Machine-learning estimates, not calculations

formula & theory & remark & result \\
\hline
Pnma SrCaSn(100) on R-3m GaGeTe(0001) & surrogate r²SCAN+rVV10 & - & ideal work of separation (W_sep) 0.51 J m⁻² \\
ZrIr3(111) (Pm-3m) on In6WO12(0001) (R-3) & surrogate r²SCAN+rVV10 & this method failed a lab check: work of separation & ideal work of separation (W_sep) 1.87 J m⁻² \\
PrHg(110) (Pm-3m) on TiGa3(112) (I4/mmm) & surrogate r²SCAN+rVV10 & - & ideal work of separation (W_sep) 2.06 J m⁻² \\
NbSe2(0001) (P63/mmc) on Ba3As2O8(0001) (R-3m) & surrogate r²SCAN+rVV10 & this method failed a lab check: work of separation & ideal work of separation (W_sep) 0.37 J m⁻² \\
Bi(01-12) (R-3m) on YPd3(110) (Pm-3m) & surrogate r²SCAN+rVV10 & - & ideal work of separation (W_sep) 2.27 J m⁻² \\
Ni(110) (Fm-3m) on MoTe2(0001) (P63/mmc) & surrogate r²SCAN+rVV10 & this method failed a lab check: work of separation & ideal work of separation (W_sep) 1.52 J m⁻² \\
Y(0001) in contact with molybdenum disilicide-type WSi2(001) & surrogate r²SCAN+rVV10 & this method has passed no lab check, and failed one on pairs that react & separation work 3.91 J m⁻² \\
Al(111) in contact with rock salt-type MgO(110) & surrogate r²SCAN+rVV10 & this method failed a lab check: a work of adhesion's change between two substrates & separation work 1.89 J m⁻² \\
ErMg(111) (Pm-3m) on YMg(100) (Pm-3m) & surrogate r²SCAN+rVV10 & - & ideal work of separation (W_sep) 2.17 J m⁻² \\
Pb(100) (Fm-3m) on Ti2GaC(0001) (P63/mmc) & surrogate r²SCAN+rVV10 & - & ideal work of separation (W_sep) 2.65 J m⁻² \\
DyH2(111) (Fm-3m) on CaIr2P2(0001) (P3221) & surrogate r²SCAN+rVV10 & this method failed a lab check: work of separation & ideal work of separation (W_sep) 2.03 J m⁻² \\
TmAu(110) (Pm-3m) on VP(10-10) (P63/mmc) & surrogate r²SCAN+rVV10 & - & ideal work of separation (W_sep) 2.35 J m⁻² \\